# Output of a DFT surrogate for materials that may not exist

| compound | symmetry | functional | remark | result |
|---|---|---|---|---|
| Sc7Ta8Ni16RuPt32 | Pmm2 | ML-r2SCAN meta-GGA | probably metallic, and in good metals electrons carry most of the heat | minimum lattice thermal conductivity κ_min 0.89 W/mK |
| AgNa12Co6 | P4/mmm | ML-r2SCAN meta-GGA | - | μ_0M_s 0.111 T |